Surrogate-model predictions for materials that may not exist:

ML-r2SCAN+rVV10 with HSE06 band edges gives monolayer α-In2Se3 (tetrahedral In down) in contact with Pb (100) (remark: this method failed a lab check) a barrier height ΦBn of 0.16 eV.
ML-r2SCAN+rVV10 with HSE06 band edges gives monolayer antimonene in contact with NiSi2 (111) (remark: this method failed a lab check) a barrier height ΦBn of 0.89 eV.
ML-r2SCAN+rVV10 with HSE06 band edges predicts that monolayer SnSe in contact with Cd (0001) (remark: this method failed a lab check) has a barrier height ΦBn of 0.56 eV.
ML-r2SCAN+rVV10 with HSE06 band edges gives monolayer α-In2Se3 (octahedral In down) in contact with Al (100) (remark: this method failed a lab check) a barrier height ΦBn of -0.01 eV.
ML-r2SCAN+rVV10 with HSE06 band edges gives monolayer h-BN in contact with TiN (100) (remark: this method failed a lab check) a barrier height ΦBn of 1.30 eV.
ML-r2SCAN+rVV10 with HSE06 band edges gives monolayer BiOBr in contact with Zr (10-10) (remark: this method failed a lab check) a barrier height ΦBn of -0.68 eV.
ML-r2SCAN+rVV10 with HSE06 band edges gives monolayer WSi2N4 on Ti3C2Cl2 (remark: this method failed a lab check) a barrier height ΦBn of 1.90 eV.
ML-r2SCAN+rVV10 with HSE06 band edges gives monolayer HfSe2 in contact with TiN (100) (remark: this method failed a lab check) a barrier height ΦBn of 0.14 eV.
ML-r2SCAN+rVV10 with HSE06 band edges predicts that monolayer Bi2Te3 on CoSi2(111) (remark: this method failed a lab check) has a barrier height ΦBn of -0.57 eV.
ML-r2SCAN+rVV10 with HSE06 band edges predicts that monolayer WSSe (Se side down) in contact with Mo (111) (remark: this method failed a lab check) has a barrier height ΦBn of 0.75 eV.
ML-r2SCAN+rVV10 with HSE06 band edges gives monolayer PbI2 in contact with ZrTe2 (remark: this method failed a lab check) a barrier height ΦBn of 0.80 eV.
ML-r2SCAN+rVV10 with HSE06 band edges gives monolayer h-BN on Sn(100) (remark: this method failed a lab check) a barrier height ΦBn of 2.83 eV.
ML-r2SCAN+rVV10 with HSE06 band edges predicts that monolayer phosphorene in contact with Cr (110) (remark: this method failed a lab check) has a barrier height ΦBn of 0.63 eV.
ML-r2SCAN+rVV10 with HSE06 band edges predicts that monolayer TiS3 in contact with Re (0001) (remark: this method failed a lab check) has a barrier height ΦBn of 0.02 eV.
ML-r2SCAN+rVV10 with HSE06 band edges gives monolayer MoS2 in contact with Cu3Au (111) (remark: this method failed a lab check) a barrier height ΦBn of 0.50 eV.
ML-r2SCAN+rVV10 with HSE06 band edges gives monolayer MoTe2 in contact with TiS2 (remark: this method failed a lab check) a barrier height ΦBn of 1.42 eV.
ML-r2SCAN+rVV10 with HSE06 band edges gives monolayer BiOCl in contact with Ru (11-20) (remark: this method failed a lab check) a barrier height ΦBn of -0.35 eV.
ML-r2SCAN+rVV10 with HSE06 band edges gives monolayer MoSe2 in contact with ZrSiTe (remark: this method failed a lab check) a barrier height ΦBn of 1.16 eV.
ML-r2SCAN+rVV10 with HSE06 band edges gives monolayer ZrS3 in contact with Re (0001) (remark: this method failed a lab check) a barrier height ΦBn of 0.08 eV.
ML-r2SCAN+rVV10 with HSE06 band edges gives monolayer TiS3 in contact with NiSi2 (111) (remark: this method failed a lab check) a barrier height ΦBn of 0.21 eV.
ML-r2SCAN+rVV10 with HSE06 band edges predicts that monolayer ZrS3 in contact with W (100) (remark: this method failed a lab check) has a barrier height ΦBn of -0.05 eV.
ML-r2SCAN+rVV10 with HSE06 band edges predicts that monolayer HfS2 in contact with ZrN (100) (remark: this method failed a lab check) has a barrier height ΦBn of 0.22 eV.
ML-r2SCAN+rVV10 with HSE06 band edges gives monolayer SnO on PdBi2 (remark: this method failed a lab check) a barrier height ΦBn of 1.54 eV.
ML-r2SCAN+rVV10 with HSE06 band edges predicts that monolayer antimonene in contact with Pt3Sn (111) (remark: this method failed a lab check) has a barrier height ΦBn of 0.82 eV.